Formula & Method & Remark & Result \\
\hline
amorphous Ge71Ta21Ti8 oxide & ML-HSE & a learned potential made the glass & estimated band gap including tail states 4.82 eV \\
aluminum-germanium-arsenic-antimony-selenium glass (17 at.% Al, 25 at.% Ge, 19 at.% As, 6 at.% Sb and 33 at.% Se) & ML-HSE & a learned potential made the glass & estimated energy gap excluding band tails 1.95 eV \\
tin-antimony-selenium glass (25 at.% Sn, 14 at.% Sb and 61 at.% Se) & ML-r2SCAN+D3 & a learned potential made the glass & estimated energy gap excluding band tails 1.33 eV \\
amorphous Al50Mg35Ta15 oxide & ML-r²SCAN & a learned potential made the glass & estimated band gap including tail states 4.03 eV \\